| Compound | Space group | Case | Theory | Remark | Result |
|---|---|---|---|---|---|
| W | Pm-3n | indium dissolved at low concentration | ML-r2SCAN | - | E_sol relative to the pure solute element 1.91 eV |
| Au(111)/SiGe(110) interface, lattice match 2 | - | - | ML-r2SCAN+rVV10 with HSE06 band edges | this method failed a lab check | Schottky barrier height for electrons 0.81 eV |
| interface of InAs with In0.4375Al0.125Ga0.4375As, strained to In0.8125Ga0.1875As (001) | - | - | ML-HSE06 + SOC | this method failed a lab check | band offset CBM(In0.4375Al0.125Ga0.4375As) − CBM(InAs) 0.27 eV |
| Sr(0001)/AgScSe2(0001) interface | - | - | ML-r2SCAN+rVV10 with HSE06 band edges | this method failed a lab check | Schottky barrier height for electrons 0.16 eV |
| monolayer SnSe2 on AuAl2(111) | - | - | ML-r2SCAN+rVV10 with HSE06 band edges | this method failed a lab check | Schottky barrier height for electrons 0.07 eV |
| NbIr3 on Ga2AsP(001) | - | - | ML-r2SCAN with HSE06 band edges | this method failed a lab check | Schottky barrier height for electrons 0.92 eV |
| BaGaSbS4 | P-1 | - | ML-r2SCAN | - | estimated band gap E_g 2.60 eV |
| MgAl3(110) surface | P-1 | - | ML-r2SCAN | - | surface energy 0.83 J m-2 |